According to ML-r²SCAN, the neutral dysprosium vacancy in DySe (dysprosium monoselenide) (Fm-3m) (Dy-rich growth conditions) has a defect formation enthalpy ΔHf of 0.46 eV.
At the ML model of a learned potential level, a-SiAsS (atomic ratio Si:As:S = 6:13:81) shows a ρ of 2.20 g/cc.
According to ML-r2SCAN+rVV10, a-Si–Ti–Zn–O–N (31.7 at.% Si, 5.8 at.% Ti, 3.7 at.% Zn, 18.8 at.% O and 40 at.% N) (remark: a learned potential made the glass) has a ρ of 3.19 g/cc.
At the ML-r²SCAN level, NaCaNi2F7 (Imma) shows a hole effective mass of 8.3 m0.
At the ML-HSE level, potassium replacing barium in Ba2Mg3F10 (C2/m) (remark: further charges may be stable) shows an acceptor level (0/-) above Ev of 1.14 eV.
According to ML-r²SCAN, the (11-1) surface of Sr5Ag2 (C2/c) has a WF of 2.58 eV.
According to ML-HSE06+SOC, the Zn0.4375Mg0.5625S0.0625Se0.9375/InAs interface, strained to GaAs (001) (remark: this method failed a lab check) has a ΔEv (Zn0.4375Mg0.5625S0.0625Se0.9375 relative to InAs) of -1.66 eV.
At the ML-HSE06+SOC level, the MgSe1−xTex (x = 0.25)/InAs1−xPx (x = 0.9375) interface, strained to InP (001) (remark: this method failed a lab check) shows a ΔEv (MgSe0.75Te0.25 relative to InAs0.0625P0.9375) of -0.67 eV.
According to ML-r2SCAN+rVV10, the (010) surface plane of C10H8O6Cu (C2/c) (from the bulk band edges) has an ionization energy of 5.75 eV.
According to ML-r²SCAN, La3ScZr4O14 (R-3m) has a predicted energy band gap of 4.07 eV.
At the ML-r²SCAN level, MgZn6V (Pmm2) shows a predicted energy band gap of 0.00 eV.
According to ML-r2SCAN with HSE06 band edges, the hydrogen interstitial in Ga27As26N (P1) (in the growth regime where the defect forms most readily) (remark: further charges may be stable) has a formation energy (EF = Eg/2) of 0.89 eV.
At the ML-r²SCAN level, a-Si–Mg–O–N (23.8 at.% Si, 19.5 at.% Mg, 36.3 at.% O and 20.4 at.% N) (remark: a learned potential made the glass) shows a formation energy of -2.21 eV atom⁻¹.
According to ML-HSEsol, YAuO3 (R-3c) has a predicted energy band gap of 3.10 eV.
According to ML-r²SCAN, Ba3Be4Si4B4O21 (Pc) has a K0 of 122 GPa.
According to ML-r2SCAN with HSE06 band edges, V on Tb's site in TbLuAg2Se4 (Cmm2) (in the growth that favours it most) (remark: further charges may be stable) has a formation energy (EF = Eg/2) of 0.68 eV.
According to ML-r2SCAN+rVV10, double-layer FeOBr (remark: this method failed a lab check) has a separation work of 0.232 J m-2.
At the ML-r²SCAN level, the neutral titanium vacancy in La3AlTiS7 (P63) (Ti-rich growth conditions) shows a defect formation enthalpy ΔHf of 1.36 eV.
At the ML-r²SCAN level, LaTe on GaN(0001) shows an interfacial energy γ of 1.24 J m-2.
At the ML-r²SCAN level, NaTc3Se3 (P63/m) shows a predicted energy band gap of 0.00 eV.
According to ML-r2SCAN with HSE06 band edges, a Ti4P3/GaAs(100) Schottky contact (remark: this method failed a lab check) has a barrier height ΦBn of 0.67 eV.
At the ML-r2SCAN with HSE06's shift level, amorphous In34Ag14Te52 (remark: a learned potential made the glass; this method failed a lab check) shows a predicted Tauc-plot optical bandgap of 0.74 eV.
According to ML-r²SCAN, YCoGa3Ge (I4mm) has a K0 of 98 GPa.
According to ML-r²SCAN, NaPb4SbSe6 (I41/amd) (temperature: 300) has a direction-averaged phonon thermal conductivity of the isotopically pure crystal at 300 K from the Boltzmann transport equation with r2SCAN of 0.88 W/(m K).
At the ML-r2SCAN+rVV10 level, cubic SrO(100)/hexagonal Sr3GaN3(10-11) (remark: this method failed a lab check) shows an interface separation energy of 0.82 J m-2.
At the ML-r²SCAN level, the (10-2) surface of TlAl5(OH)6Cl12 (P-1) shows an ionization energy of 7.85 eV.
According to ML-r²SCAN, copper containing dissolved beryllium at 800 kelvin has a ΔG_seg (bulk → GB) of -0.40 eV.
According to ML-r2SCAN+rVV10, amorphous N86Zn14 oxynitride with 16% N (remark: a learned potential made the glass) has a ρ of 3.50 g/cc.
At the ML-r²SCAN level, a-Al2O3 with a ScTi metal gate, interfacial oxygen 7 nm⁻² (remark: a learned potential made the glass) shows a work of separation W_sep without relaxation of 2.71 J m-2.
At the ML-r²SCAN level, Nb3Al2Ba (P4132) (remark: without LO-TO splitting) shows a highest optical phonon frequency at Γ of 348 1/cm.
According to ML-r2SCAN+rVV10, the (010) surface of Cd(N3)2 (P21/c) (from the bulk band edges) has an ionization energy of 6.94 eV.
According to ML-r²SCAN, In2HfO3 (Pnma) (remark: without LO-TO splitting) has a highest optical phonon frequency at Γ of 717 1/cm.